formula; space group; theory; ΔEf [eV atom⁻¹]
Sr2RhZrO6; Fm-3m; ML-r2SCAN; -2.72